Predictions of a model fitted to DFT for known or invented materials (not first-principles results):

| formula | space group | method | r2SCAN high-frequency relative permittivity |
|---|---|---|---|
| Sn<sub>2</sub>B<sub>2</sub>O<sub>7</sub> | C2/m | ML-DFT (r2SCAN) | 3.65 |